Estimates, from a fitted model

Columns: ML-estimated Knoop hardness [HV]; ML-estimated ΔH_f [eV/atom]; ML-estimated characteristic Debye temperature [K]; ML-estimated highest phonon frequency [cm^-1]
Bi2Te2PbO2 100, -0.76, 170, 377
Dy6Mo0.6Cr0.4O12 900, -3.52, 400, 795
W2Ag2K2Se6 (C2/m) 140, -0.64, 150, 280
Ti0.97Si0.03C 3000, -0.96, 930, 607
MnPdP (P4/nmm) 460, -0.55, 270, 371
Rb2HgAu4S4 90, -0.50, 110, 352
SnMnGe2 290, -0.06, 290, 239
Hf0.4Ta0.6C0.94 2200, -0.94, 560, 655